Estimated by a model fitted to DFT

Formula & Theory & Remark & Result \\
\hline
film of Fm$\bar{3}$m CoSi$_2$(110) on Fm$\bar{3}$m NaCl(110) & ML-predicted r²SCAN+rVV10 & this method failed a lab check: work of separation & separation work 0.59 J m-2 \\
film of I4/m Nb$_5$Te$_4$(100) on I$\bar{4}$ Ti$_3$Ge(101) & ML-predicted r²SCAN+rVV10 & - & separation work 1.66 J m-2 \\
film of Fd$\bar{3}$m CoCr$_2$O$_4$(100) on R$\bar{3}$m LiRhO$_2$(10$\bar{1}$4) & ML-predicted r²SCAN+rVV10 & - & separation work 1.68 J m-2 \\
film of P$\bar{6}$m2 TaN(10$\bar{1}$1) on R3m ZrCl$_2$(0001) & ML-predicted r²SCAN+rVV10 & this method failed a lab check: work of separation & separation work 0.49 J m-2 \\
film of Fddd TiGe$_2$(111) on P$\bar{3}$m1 MgI$_2$(01$\bar{1}$1) & ML-predicted r²SCAN+rVV10 & this method failed a lab check: work of separation & separation work 0.3 J m-2 \\
Ti(0001) on top of TiSi$_2$(001) (C54 structure) & ML-predicted r²SCAN+rVV10 & this method has passed no lab check, and failed one on pairs that react & ideal work of separation (W$_{sep}$) 4.15 J m-2 \\
I-4 Zr3Te(110) on Pnma NdGaO3(001) & ML-predicted r²SCAN+rVV10 & this method failed a lab check: work of separation & separation work 3.09 J m-2 \\
film of P4/mmm TiAl(110) on P6$_3$mc CdBr$_2$(0001) & ML-predicted r²SCAN+rVV10 & this method failed a lab check: work of separation & separation work 0.32 J m-2 \\
P42/mnm CoGa3(111) on F-43m GaSb(111)A & ML-predicted r²SCAN+rVV10 & this method failed a lab check: work of separation & separation work 1.47 J m-2 \\
Pnma FeB(001) on Pnma NdScO3(001) & ML-predicted r²SCAN+rVV10 & this method failed a lab check: work of separation & separation work 1.69 J m-2 \\
P-62m TaN(10-10) on Pnma Ir2Si(001) & ML-predicted r²SCAN+rVV10 & - & separation work 3.97 J m-2 \\
P63/mcm Nb5N6(10-12) on Cmcm SrSn(010) & ML-predicted r²SCAN+rVV10 & - & separation work 1.23 J m-2 \\
Fm-3m ScSb(100) on P21/m ZrSe3(001) & ML-predicted r²SCAN+rVV10 & this method failed a lab check: work of separation & separation work 0.32 J m-2 \\
film of Pm$\bar{3}$m TaIr$_3$(110) on P4/mmm MnPt(110) & ML-predicted r²SCAN+rVV10 & - & separation work 4.66 J m-2 \\
film of P4$_2$/mnm MoO$_2$(100) on Fm$\bar{3}$m K$_2$O(110) & ML-predicted r²SCAN+rVV10 & this method failed a lab check: work of separation & separation work 1.13 J m-2 \\
film of Ibam Ba$_2$ZnAs$_2$(010) on P2$_1$3 RuGe(100) & ML-predicted r²SCAN+rVV10 & - & separation work 1.88 J m-2 \\
film of Cmcm LaRh(001) on Pnma Ni$_2$Si(001) & ML-predicted r²SCAN+rVV10 & - & separation work 3.27 J m-2 \\
I4/mcm TiSb2(101) on I-4 Ni3P(100) & ML-predicted r²SCAN+rVV10 & - & separation work 2.46 J m-2 \\
film of R$\bar{3}$c Ti$_2$O$_3$(11$\bar{2}$0) on Pnma PbCl$_2$(100) & ML-predicted r²SCAN+rVV10 & this method failed a lab check: work of separation & separation work 0.65 J m-2 \\
film of P4mm BaTiO$_3$(100) on Fd$\bar{3}$m CoAl$_2$O$_4$(100) & ML-predicted r²SCAN+rVV10 & - & separation work 2.39 J m-2 \\
film of P$\bar{6}$2m CaP(10$\bar{1}$0) on P$\bar{4}$m2 AlGaAs$_2$(100) [zincblende (110)] & ML-predicted r²SCAN+rVV10 & - & separation work 1.18 J m-2 \\
film of Fm$\bar{3}$m Cs$_2$TeCl$_6$(110) on F$\bar{4}$3m CdS(110) & ML-predicted r²SCAN+rVV10 & - & separation work 0.17 J m-2 \\
Fm-3m KBr(100) on Fm-3m PbSe(100) & ML-predicted r²SCAN+rVV10 & - & separation work 0.24 J m-2 \\
P-3m1 Co2AlSi2(0001) on F-43m GaP(111)A & ML-predicted r²SCAN+rVV10 & this method failed a lab check: work of separation & separation work 1.74 J m-2 \\